According to ML-r²SCAN, the Si(110)/MgRh interface, with segregated Ag has a specific interface energy γi of -0.55 J/m2.

According to ML-r²SCAN, NiSi2 on O-terminated diamond(111) has a specific interface energy γi of -5.14 J/m2.

At the ML-r²SCAN level, the CdZnTe2(110)/VRh3 interface shows a specific interface energy γi of 0.96 J/m2.

According to ML-r²SCAN, the ZnO(0001)/Ni3Al interface has a specific interface energy γi of 0.07 J/m2.

At the ML-r²SCAN level, CrB2 on Si(110), with segregated As shows a specific interface energy γi of 1.20 J/m2.

According to ML-r²SCAN, the ZnSe(110)/CuAl2 interface has a specific interface energy γi of 0.66 J/m2.

At the ML-r²SCAN level, the Si(100)/Ta2Co interface, with segregated S shows a specific interface energy γi of 0.23 J/m2.

At the ML-r²SCAN level, the GaN(000-1)/SrSi interface shows a specific interface energy γi of 0.86 J/m2.

According to ML-r²SCAN, the Si(111)/Ni interface, with segregated F has a specific interface energy γi of -2.19 J/m2.

At the ML-r²SCAN level, RhSn on 4H-SiC(0001) shows a specific interface energy γi of 1.34 J/m2.

According to ML-r²SCAN, the GaAs(100)/V3Si interface has a specific interface energy γi of 0.89 J/m2.

According to ML-r²SCAN, Y on InP(110) has a specific interface energy γi of -3.91 J/m2.

At the ML-r²SCAN level, Hf on 4H-SiC(000-1) shows a specific interface energy γi of -0.47 J/m2.

According to ML-r²SCAN, TiCo3 on InP(001) has a specific interface energy γi of 0.41 J/m2.

At the ML-r²SCAN level, the AlGaN2(10-10)/LaPd3 interface shows a specific interface energy γi of 1.02 J/m2.

According to ML-r²SCAN, the GaN(10-10)/LaGe interface has a specific interface energy γi of 0.71 J/m2.